1. Sn₄SeO₃(021) slab in P1̄, no. 2, from the bulk band edges: ML-r²SCAN+rVV10 IP 4.90 eV
2. Sr in Im3̄m, no. 229, W as a dilute alloying solute: ML-r2SCAN meta-GGA heat of solution ΔH_sol from the pure element 2.56 eV
3. Pd3B on AlN(10-10): ML-r²SCAN with HSE06 band edges (remark: this method failed a lab check) electron injection barrier 2.82 eV
4. Fddd BaAu2P4(001) on R-3m KLaO2(10-14): ML-r²SCAN+rVV10 with HSE06 band edges hole barrier from BaAu₂P₄ into KLaO₂ 1.81 eV
5. C in P6₃/mmc, no. 194, In as a dilute alloying solute: ML-r²SCAN+rVV10 heat of solution ΔH_sol from the pure element 7.61 eV
6. monolayer ZrS3 on Ir(111): ML-r²SCAN+rVV10 with HSE06 band edges (remark: this method failed a lab check) electron injection barrier 0.26 eV
7. Zr2In2CuPd in Pnma: ML-r2SCAN meta-GGA Drude plasma energy ħΩ_p 2.68 eV
8. Co (101̄0)/1L-WSi₂N₄ junction: ML-r²SCAN+rVV10 energy per unit area to separate the interface into unrelaxed slabs 0.54 J m-2
9. SnInU₂Na₁₁Se₁₄ in Pmmm, no. 47: ML-r²SCAN+rVV10 estimated energy band gap 0.32 eV
10. interface of β-(AlₓGa₁₋ₓ)₂O₃ (x = 0.375) with β-Al₀.₂₅In₀.₅Ga₁.₂₅O₃ (substrate: β-Ga₂O₃(2̄01)): an ML model of a dielectric-dependent hybrid + SOC (remark: this method failed a lab check) hole barrier from β-Al₀.₇₅Ga₁.₂₅O₃ into β-Al₀.₂₅In₀.₅Ga₁.₂₅O₃ -0.47 eV
11. ZnAtBr in P21/m: ML-HSE06 hybrid DFT estimated energy band gap 2.93 eV
12. amorphous Mg45Si32Sr16Ti7 oxide: ML-HSE06 hybrid DFT (remark: a learned potential made the glass) estimated electronic band gap taking tail states into account 4.92 eV
13. amorphous SiO2/HfO2 with an oxide layer of 50% In and 50% P: ML-r2SCAN meta-GGA (remark: a learned potential made the glass; this method failed a lab check; the HfO2 is largely crystalline) Vth shift -0.257 V
14. Mg2GeS4 in I-4: ML-HSE06 hybrid DFT estimated energy band gap 3.64 eV
15. Zr2NB2 in Cmmm, neutral B vacancy, B-rich: ML-r2SCAN meta-GGA ΔEf 1.93 eV
16. interface of In₀.₈₁₂₅Al₀.₁₈₇₅As₀.₆₂₅P₀.₃₇₅ with AlAs (substrate: In₀.₀₆₂₅Al₀.₉₃₇₅P(001)): ML-HSE06 + SOC (remark: this method failed a lab check) electron barrier from In₀.₈₁₂₅Al₀.₁₈₇₅As₀.₆₂₅P₀.₃₇₅ into AlAs 0.12 eV
17. monoclinic CuAl (112̄) grown on hexagonal CrSi₂ (101̄0): ML-r²SCAN+rVV10 (remark: this method failed a lab check) work of separation (WoS) 3.24 J m-2
18. C16H14F2O2Br in P-1: ML-r²SCAN+rVV10 formation energy from the elements -0.24 eV/atom
19. NbTiSrAsO₈ in P3m1, no. 156: ML-HSE06 hybrid DFT estimated energy band gap 4.04 eV
20. amorphous Si82B12Hf6 oxynitride with 26% N: ML-r²SCAN+rVV10 (remark: a learned potential made the glass) Young's modulus E 98 GPa
21. Li3GdI2Br4 in P21/c, (001) surface: ML-r2SCAN meta-GGA specific surface energy 0.10 J m-2
22. amorphous Si88Ti7Ta5 oxynitride with 28% N: an ML model of a learned potential density 2.86 g/cm^3
23. YScBr6 in Fmm2: ML-r²SCAN and r²SCAN+rVV10 static dielectric constant 6.52
24. cubic PrHg (110)/tetragonal GeO₂ (101) interface: ML-r²SCAN+rVV10 with HSE06 band edges (remark: this method failed a lab check; 4f levels left out) electron injection barrier 0.33 eV